{"compound": "Cs4K4TeSeS2", "space_group": "R-3", "method": "ML-r²SCAN+rVV10 shifted to the HSE06 gap", "onset of direct absorption at 1 per μm [eV]": 3.15}
{"compound": "CaZnSe2", "space_group": "Pmc21", "method": "ML-r²SCAN shifted to the HSE06 gap", "onset of direct absorption at 1 per μm [eV]": 2.79}
{"compound": "Ag2CdSnTe3S", "space_group": "Cm, No. 8", "method": "ML-r²SCAN+rVV10 shifted to the HSE06 gap", "onset of direct absorption at 1 per μm [eV]": 0.76}
{"compound": "C4H7CdN3O6S", "space_group": "P-1, No. 2", "method": "ML-r²SCAN+rVV10 shifted to the HSE06 gap", "onset of direct absorption at 1 per μm [eV]": 4.95}
{"compound": "Cs4ZnAs2", "space_group": "R-3m, No. 166", "method": "ML-r²SCAN+rVV10 shifted to the HSE06 gap", "onset of direct absorption at 1 per μm [eV]": 2.08}
{"compound": "Li6Tb(BO3)3", "space_group": "P2_1/c, No. 14", "method": "ML-r²SCAN shifted to the HSE06 gap", "onset of direct absorption at 1 per μm [eV]": 7.24}
{"compound": "C22H18CuN10O14Se4", "space_group": "P-1, No. 2", "method": "ML-r²SCAN+rVV10 shifted to the HSE06 gap", "onset of direct absorption at 1 per μm [eV]": 2.98}
{"compound": "ScHf2ZrN5", "space_group": "Cmcm, No. 63", "method": "ML-r²SCAN shifted to the HSE06 gap", "onset of direct absorption at 1 per μm [eV]": 1.76}